# Properties predicted by machine learning (not simulated directly)

Within ML-r2SCAN+rVV10, orthorhombic AgBaBiSTe2 [No. 63] is found to have a F_vib(200 K) of -24.5 meV/atom. TiPtBi [Pca21] was studied in ML-r2SCAN, where its F_vib(200 K) equals -7.8 meV/atom. Within ML-r2SCAN, tetragonal As4Cr2Pd3 [No. 123] is found to have a F_vib(200 K) of 1.0 meV/atom. Within ML-r2SCAN, orthorhombic Ge4La3Ni4 [No. 71] is found to have a F_vib(200 K) of -3.1 meV/atom. Ti6Cu4Si7Pd12 [I-42m] was studied in ML-r2SCAN, where its F_vib(200 K) equals 17.6 meV/atom. Within ML-r2SCAN, rhombohedral IrLa3O6 [No. 148] is found to have a F_vib(200 K) of 37.5 meV/atom. triclinic Au4Cs3I16O48Rb [No. 1] was studied in ML-r2SCAN, where its F_vib(200 K) equals 41.3 meV/atom. hexagonal B2Rh3Y [No. 191] was studied in ML-r2SCAN, where its F_vib(200 K) equals 28.1 meV/atom. Within ML-r2SCAN, cubic AgInZr [No. 216] is found to have a F_vib(200 K) of -2.3 meV/atom. monoclinic F6SnTi [No. 5] was studied in ML-r2SCAN, where its F_vib(200 K) equals 26.7 meV/atom. triclinic GeNiO12P4 [No. 1] was studied in ML-r2SCAN+U, where its F_vib(200 K) equals 86.8 meV/atom. monoclinic CdI2O2Pb2 [No. 12] was studied in ML-r2SCAN+rVV10, where its F_vib(200 K) equals -6.6 meV/atom.